Estimated by a model fitted to DFT

[estimated r2SCAN+rVV10] NdB6(111)/TiAl(001) junction: interface separation energy = 3.4 J/m²
[estimated r2SCAN+rVV10] Ru(0001) on Al2SiO5(101) (andalusite structure) (remark: this method failed a lab check: a work of adhesion's change between two substrates): work of interfacial separation per unit area = 1.08 J/m²